ML-r²SCAN with HSE06 band edges gives bismuth on the calcium site in Ca₃Bi₂PdBr₂O₇ in R3 (in the growth that favours it most) (remark: further charges may be stable) a formation energy with Fermi level at valence band top (charge 0) of 0.78 eV.

ML-r²SCAN with HSE06 band edges predicts that a substitutional europium impurity at the strontium site in strontium calcium tungsten oxide (Sr₂CaWO₆) in P2₁/c (in the growth that favours it most) (remark: further charges may be stable) has a formation energy with Fermi level at valence band top (charge 0) of 0.09 eV.

ML-r²SCAN+rVV10 with HSE06 band edges gives antimony on the tellurium site in GdSbTe₃ in Pnma (in the growth that favours it most) (remark: further charges may be stable) a formation energy with Fermi level at valence band top (charge 0) of 0.98 eV.

ML-r²SCAN with HSE06 band edges predicts that a substitutional arsenic impurity at the silicon site in SrSi₇P₁₀ in P1 (in the growth that favours it most) (remark: further charges may be stable) has a formation energy with Fermi level at valence band top (charge 0) of 1.39 eV.